Machine-learning estimates for real and hypothetical materials

When Fm-3m VN(100) on C2/c LaNbO4(110) is calculated with ML-r2SCAN+rVV10, the interface dipole is 1.41 eV.
When TbCu2As2 [P-3m1, No. 164] is calculated with ML-DFT-r2SCAN, the elastic stiffness C33 is 142 GPa.
When Sr$_{2}$Ca$_{6}$Al$_{9}$CuAs$_{4}$Pd$_{3}$ [P1] is calculated with ML-DFT-r2SCAN, the bulk-to-shear modulus ratio is 1.59.
We ran ML-r2SCAN+rVV10 on Zn2BrH3 [Pmm2] and found that its density of states effective mass for electrons is 0.38 m₀.